Compound & Space group & System & Theory & Remark & Result \\
\hline
Al$_{2}$BaO$_{6}$Pb & P$\bar{1}$, No. 2 & - & ML-r2SCANh & without LO-TO splitting & top optical phonon 807 cm-1 \\
Ca$_{2}$N$_{4}$SrW & Pbca, No. 61 & - & ML-r2SCAN meta-GGA & without LO-TO splitting & top optical phonon 934 cm-1 \\
film of monoclinic LaNbO$_{4}$(110) on 1:2 ordered perovskite Ba$_{3}$MgNb$_{2}$O$_{9}$(11$\bar{2}$0) & - & - & ML-r2SCAN+rVV10 with HSE06 band edges & - & valence offset (film less substrate) 0.12 eV \\
Nb$_{3}$Zn–ZrO$_{2}$ interface & - & - & ML-r2SCAN meta-GGA & a learned potential made the glass & unrelaxed work of separation 2.47 J/m² \\
largely disordered V3Al on amorphous ZrO2 with 7 O/nm² between them & - & - & ML-r2SCAN meta-GGA & a learned potential made the glass; this method failed a lab check & effective work function 3.89 eV \\
CuZn(110)–monolayer WS$_{2}$ interface & - & - & ML-r2SCAN+rVV10 with HSE06 band edges & this method failed a lab check & electron barrier 0.56 eV \\
Cu$_{3}$S$_{4}$Sc$_{5}$ & R$\bar{3}$m, No. 166 & (01$\bar{1}$5)-oriented surface & ML-r2SCAN meta-GGA & - & surface energy 0.83 J/m2 \\
Mo$_{6}$Ni$_{10}$Pr$_{5}$Ru$_{9}$ & Cmcm, No. 63 & - & ML-r2SCAN+rVV10 & - & energy of formation -0.17 eV/atom \\